formula & space group & method & Young modulus [GPa] \\
\hline
Mg$_{2}$Ca$_{3}$As$_{2}$Se$_{2}$ & R$\bar{3}$m & ML-r²SCAN+rVV10 & 95 \\